Approximate values from a learned model for possibly hypothetical materials:

Calculations on Rb2MgNp3O12 (space group R-3m, No. 166) with ML-r2SCAN meta-GGA yield an electron effective mass of 15.3 electron masses.
Calculations on K6Li3Al3Sb2As4 (space group Ibam, No. 72) with ML-r2SCAN+rVV10 yield an electron effective mass of 0.50 electron masses.